Q: What does ML-r²SCAN+rVV10 give for tetragonal Al12C5S8 (space group I-4, No. 82)?
A: The estimated minimum direct energy gap is 1.9 eV.

Q: What does ML-HSE06 give for MgBeF4 (space group Pnma)?
A: The estimated minimum direct energy gap is 9.5 eV.

Task: estimate the ML-r2SCAN result for monoclinic TlRb2KSb2O5 (space group Cm, No. 8).
Answer: estimated minimum direct energy gap 2.7 eV

Q: What does ML-HSE06 give for BaLaAlHfO6 (space group Pc)?
A: The estimated minimum direct energy gap is 5.9 eV.